Machine-learning estimates, not calculations

surrogate r2SCAN+rVV10 gives C2/m Nb2Se(001) on Pm-3m NdCd(100) an interface separation energy of 1.91 J/m^2.
surrogate r2SCAN+rVV10 gives hexagonal Be(10-10)/orthorhombic PdGe(111) an interface separation energy of 2.82 J/m^2.
surrogate r2SCAN+rVV10 predicts that cubic Pd3Sn(111)/rock-salt ThP(100) has an interface separation energy of 2.25 J/m^2.
surrogate r2SCAN+rVV10 predicts that tetragonal FeNi(100)/trigonal Ag2F(10-10) has an interface separation energy of 2.87 J/m^2.
surrogate r2SCAN+rVV10 gives rhombohedral Pd20Te7(01-12)/cubic Pd3Sn(100) an interface separation energy of 2.79 J/m^2.
surrogate r2SCAN+rVV10 predicts that cubic LuPd(111)/L10 MnPt(110) has an interface separation energy of 3.25 J/m^2.
surrogate r2SCAN+rVV10 predicts that tetragonal TiAl(001)/pyrite-type RuTe2(110) (remark: this method failed a lab check: work of separation) has an interface separation energy of 3.41 J/m^2.
surrogate r2SCAN+rVV10 predicts that rhombohedral KErTe2(0001)/hexagonal Si3N4(10-10) has an interface separation energy of 0.88 J/m^2.
surrogate r2SCAN+rVV10 gives cubic Li2S(110)/double perovskite Ca3WO6(10-1) an interface separation energy of 1.18 J/m^2.
surrogate r2SCAN+rVV10 gives fcc Pt(111)/rhombohedral RbYS2(10-14) (remark: this method failed a lab check: work of separation) an interface separation energy of 1.32 J/m^2.
surrogate r2SCAN+rVV10 predicts that a Na(110) coating on Mo-terminated MoB2(0001) (remark: this method has passed no lab check, and failed one on pairs that react) has a work of interfacial separation per unit area of 1.45 J/m^2.
surrogate r2SCAN+rVV10 gives Pnnm Zr2Se(010) on Pm-3m Sc3InN(110) an interface separation energy of 1.93 J/m^2.
surrogate r2SCAN+rVV10 gives hexagonal Hf5Ge3(10-10)/tetragonal SrWO4(001) (remark: this method failed a lab check: work of separation) an interface separation energy of 1.92 J/m^2.
surrogate r2SCAN+rVV10 gives tetragonal WO3(001)/tetragonal Sr2TiO4(001) an interface separation energy of 0.44 J/m^2.
surrogate r2SCAN+rVV10 predicts that orthorhombic Pd3B(010)/orthorhombic CuTe(001) has an interface separation energy of 1.32 J/m^2.
surrogate r2SCAN+rVV10 predicts that rutile CoF2(100)/cubic ScN(100) has an interface separation energy of 1.65 J/m^2.
surrogate r2SCAN+rVV10 gives a Ti(0001) coating on corundum-structured Ga2O3(0001) (remark: this method failed a lab check: a work of adhesion's change between two substrates) a work of interfacial separation per unit area of 3 J/m^2.
surrogate r2SCAN+rVV10 gives cubic Cu3Au(111)/monoclinic Ga4GeO8(20-1) (remark: this method failed a lab check: work of separation) an interface separation energy of 0.68 J/m^2.
surrogate r2SCAN+rVV10 gives fcc Cu(100)/orthorhombic MgSiN2(120) (remark: this method failed a lab check: work of separation) an interface separation energy of 2.13 J/m^2.
surrogate r2SCAN+rVV10 predicts that orthorhombic Ag2BaSnSe4(001)/monoclinic LuNbO4(010) has an interface separation energy of 0.45 J/m^2.
surrogate r2SCAN+rVV10 gives B2 YAg(110)/cubic Mo3Ga(110) an interface separation energy of 3.2 J/m^2.
surrogate r2SCAN+rVV10 predicts that P63/mcm Y5Si3(0001) on F-43m ZnTe(111)B (remark: this method failed a lab check: work of separation) has an interface separation energy of 1.67 J/m^2.
surrogate r2SCAN+rVV10 gives a CuPd(110) coating on CoSi2(110) (remark: this method has passed no lab check, and failed one on pairs that react) a work of interfacial separation per unit area of 3.72 J/m^2.
surrogate r2SCAN+rVV10 gives D022 NbGa3(001)/tetragonal WB(112) an interface separation energy of 3.71 J/m^2.